Surrogate-model predictions

[ML-estimated HSE06] β-Ga2O3 in C2/m, N_O-C_i complex: binding energy of the complex formed via N_O(+1) + C_i(+2) → N_O–C_i(+3) = 0.34 eV
[estimated HSE06] rock-salt MgO, Ti on Mg's site next to interstitial C: binding energy, neutral complex from neutral partners = 2.26 eV